Rough figures, taken from calculations and perturbed at random

formula  system  functional  remark  result
α-Al2O3  complex of the aluminum vacancy and a hydrogen atom at an interstitial site  approximate HSE06  the host may rearrange around v_Al–H_i(+2); the host may rearrange around v_Al–H_i(+1)  ε(+2/+1) referenced to the valence band edge 0.63 eV
polar orthorhombic HfO2  Al-on-Hf substitution adjacent to the Ti-on-Hf substitution  approximate HSE06  -  transition level above valence band (-2/-3) 4.96 eV